formula & functional & remark & result \\
\hline
β-(Al$_x$Ga$_{1-x}$)$_2$O$_3$ (x = 0.125)/β-Ga$_2$O$_3$ interface, strained to β-AlIn$_{0.25}$Ga$_{0.75}$O$_3$ (−201) & an ML model of a dielectric-dependent hybrid + spin-orbit coupling & this method failed a lab check & conduction band lineup (β-Ga$_2$O$_3$ measured from β-Al$_{0.25}$Ga$_{1.75}$O$_3$) -0.16 eV \\
BaHf0.5Ge0.5O3/SrSnO3 on PbTiO3(001) & an ML model of a dielectric-dependent hybrid + spin-orbit coupling & this method failed a lab check & conduction band lineup (SrSnO$_3$ measured from BaHf$_{0.5}$Ge$_{0.5}$O$_3$) -2.37 eV \\
YScO$_3$/KTa$_x$Nb$_{1-x}$O$_3$ (x = 0.75) interface, strained to LSAT (001) & an ML model of a dielectric-dependent hybrid + spin-orbit coupling & this method failed a lab check & conduction band lineup (KTa$_{0.75}$Nb$_{0.25}$O$_3$ measured from YScO$_3$) -3.39 eV \\
LaSc$_x$In$_{1-x}$O$_3$ (x = 0.75)/LaGa$_x$In$_{1-x}$O$_3$ (x = 0.5) interface, strained to BaTiO$_3$ (001) & an ML model of a dielectric-dependent hybrid + spin-orbit coupling & this method failed a lab check & conduction band lineup (LaGa$_{0.5}$In$_{0.5}$O$_3$ measured from LaSc$_{0.75}$In$_{0.25}$O$_3$) -1.20 eV \\
β-Al0.5In0.25Ga1.25O3/β-Al0.75In0.25GaO3 on β-Al0.25Ga1.75O3(010) & an ML model of a dielectric-dependent hybrid + spin-orbit coupling & this method failed a lab check & conduction band lineup (β-Al$_{0.75}$In$_{0.25}$GaO$_3$ measured from β-Al$_{0.5}$In$_{0.25}$Ga$_{1.25}$O$_3$) 0.30 eV \\
LaScO$_3$/La$_{0.5}$Bi$_{0.5}$Al$_{0.25}$Sc$_{0.75}$O$_3$ interface, strained to NaTaO$_3$ (001) & an ML model of a dielectric-dependent hybrid + spin-orbit coupling & this method failed a lab check & conduction band lineup (La$_{0.5}$Bi$_{0.5}$Al$_{0.25}$Sc$_{0.75}$O$_3$ measured from LaScO$_3$) -1.78 eV \\
SrHf0.5Ge0.5O3/LaScO3 on Sr0.5Pb0.5HfO3(001) & an ML model of a dielectric-dependent hybrid + spin-orbit coupling & this method failed a lab check & conduction band lineup (LaScO$_3$ measured from SrHf$_{0.5}$Ge$_{0.5}$O$_3$) -0.06 eV \\
PbHfO$_3$/PbZrO$_3$ interface, strained to SrTiO$_3$ (001) & an ML model of a dielectric-dependent hybrid + spin-orbit coupling & this method failed a lab check & conduction band lineup (PbZrO$_3$ measured from PbHfO$_3$) 0.15 eV \\
BaTiO$_3$/Sr$_{0.5}$Pb$_{0.5}$Zr$_{0.5}$Ge$_{0.5}$O$_3$ interface, strained to SrTiO$_3$ (001) & an ML model of a dielectric-dependent hybrid + spin-orbit coupling & this method failed a lab check & conduction band lineup (Sr$_{0.5}$Pb$_{0.5}$Zr$_{0.5}$Ge$_{0.5}$O$_3$ measured from BaTiO$_3$) 1.65 eV \\
KTaO$_3$/YIn$_x$Lu$_{1-x}$O$_3$ (x = 0.75) interface, strained to LaScO$_3$ (001) & an ML model of a dielectric-dependent hybrid + spin-orbit coupling & this method failed a lab check & conduction band lineup (YIn$_{0.75}$Lu$_{0.25}$O$_3$ measured from KTaO$_3$) 1.60 eV \\
SrSnO3/SrZr0.5Sn0.5O3 on Ba0.5Pb0.5Hf0.75Sn0.25O3(001) & an ML model of a dielectric-dependent hybrid + spin-orbit coupling & this method failed a lab check & conduction band lineup (SrZr$_{0.5}$Sn$_{0.5}$O$_3$ measured from SrSnO$_3$) 2.56 eV \\
KSbO$_3$/KTaO$_3$ interface, strained to PbZr$_{0.25}$Hf$_{0.75}$O$_3$ (001) & an ML model of a dielectric-dependent hybrid + spin-orbit coupling & this method failed a lab check & conduction band lineup (KTaO$_3$ measured from KSbO$_3$) 2.36 eV \\
KTa0.5Sb0.5O3/KTaO3 on SrSnO3(001) & an ML model of a dielectric-dependent hybrid + spin-orbit coupling & this method failed a lab check & conduction band lineup (KTaO$_3$ measured from KTa$_{0.5}$Sb$_{0.5}$O$_3$) -0.76 eV \\
LaYO3/Ba0.5Sr0.5HfO3 on BaSnO3(001) & an ML model of a dielectric-dependent hybrid + spin-orbit coupling & this method failed a lab check & conduction band lineup (Ba$_{0.5}$Sr$_{0.5}$HfO$_3$ measured from LaYO$_3$) -1.24 eV \\
PbZr$_x$Ti$_{1-x}$O$_3$ (x = 0.25)/BaSn$_x$Ge$_{1-x}$O$_3$ (x = 0.5) interface, strained to GdScO$_3$ (001) & an ML model of a dielectric-dependent hybrid + spin-orbit coupling & this method failed a lab check & conduction band lineup (BaSn$_{0.5}$Ge$_{0.5}$O$_3$ measured from PbZr$_{0.25}$Ti$_{0.75}$O$_3$) -1.59 eV \\
Sr0.5Ca0.5Zr0.75Ti0.25O3/Ba0.5Sr0.5TiO3 on BaTi0.5Ge0.5O3(001) & an ML model of a dielectric-dependent hybrid + spin-orbit coupling & this method failed a lab check & conduction band lineup (Ba$_{0.5}$Sr$_{0.5}$TiO$_3$ measured from Sr$_{0.5}$Ca$_{0.5}$Zr$_{0.75}$Ti$_{0.25}$O$_3$) -0.96 eV \\
LaSc$_x$In$_{1-x}$O$_3$ (x = 0.75)/PbSnO$_3$ interface, strained to LaGaO$_3$ (001) & an ML model of a dielectric-dependent hybrid + spin-orbit coupling & this method failed a lab check & conduction band lineup (PbSnO$_3$ measured from LaSc$_{0.75}$In$_{0.25}$O$_3$) -2.83 eV \\
SrZr$_x$Hf$_{1-x}$O$_3$ (x = 0.25)/Y$_{0.5}$Bi$_{0.5}$Al$_{0.25}$Lu$_{0.75}$O$_3$ interface, strained to KNbO$_3$ (001) & an ML model of a dielectric-dependent hybrid + spin-orbit coupling & this method failed a lab check & conduction band lineup (Y$_{0.5}$Bi$_{0.5}$Al$_{0.25}$Lu$_{0.75}$O$_3$ measured from SrZr$_{0.25}$Hf$_{0.75}$O$_3$) -0.52 eV \\
Ba0.5Pb0.5Zr0.5Sn0.5O3/PbSn0.5Ti0.5O3 on BaZrO3(001) & an ML model of a dielectric-dependent hybrid + spin-orbit coupling & this method failed a lab check & conduction band lineup (PbSn$_{0.5}$Ti$_{0.5}$O$_3$ measured from Ba$_{0.5}$Pb$_{0.5}$Zr$_{0.5}$Sn$_{0.5}$O$_3$) -1.06 eV \\
NaTa0.25Nb0.75O3/SrHf0.5Sn0.5O3 on YInO3(001) & an ML model of a dielectric-dependent hybrid + spin-orbit coupling & this method failed a lab check & conduction band lineup (SrHf$_{0.5}$Sn$_{0.5}$O$_3$ measured from NaTa$_{0.25}$Nb$_{0.75}$O$_3$) 2.87 eV \\
Sr$_x$Pb$_{1-x}$TiO$_3$ (x = 0.5)/BiGaO$_3$ interface, strained to PbHfO$_3$ (001) & an ML model of a dielectric-dependent hybrid + spin-orbit coupling & this method failed a lab check & conduction band lineup (BiGaO$_3$ measured from Sr$_{0.5}$Pb$_{0.5}$TiO$_3$) 0.19 eV \\
KTa0.5Nb0.5O3/Sr0.5Pb0.5Zr0.25Sn0.75O3 on KNbO3(001) & an ML model of a dielectric-dependent hybrid + spin-orbit coupling & this method failed a lab check & conduction band lineup (Sr$_{0.5}$Pb$_{0.5}$Zr$_{0.25}$Sn$_{0.75}$O$_3$ measured from KTa$_{0.5}$Nb$_{0.5}$O$_3$) 1.56 eV \\
β-(Al$_x$Ga$_{1-x}$)$_2$O$_3$ (x = 0.125)/β-(In$_x$Ga$_{1-x}$)$_2$O$_3$ (x = 0.25) interface, strained to β-Al$_{0.25}$In$_{0.25}$Ga$_{1.5}$O$_3$ (010) & an ML model of a dielectric-dependent hybrid + spin-orbit coupling & this method failed a lab check & conduction band lineup (β-In$_{0.5}$Ga$_{1.5}$O$_3$ measured from β-Al$_{0.25}$Ga$_{1.75}$O$_3$) -0.67 eV \\
KNb0.75Sb0.25O3/KNbO3 on PrScO3(001) & an ML model of a dielectric-dependent hybrid + spin-orbit coupling & this method failed a lab check & conduction band lineup (KNbO$_3$ measured from KNb$_{0.75}$Sb$_{0.25}$O$_3$) -0.08 eV \\